Estimated by a model fitted to DFT

surrogate HSE gives migration of the tungsten interstitial in monoclinic ZrO2 (P21/c, No. 14) (net charge 0) a migration barrier of 2.79 eV.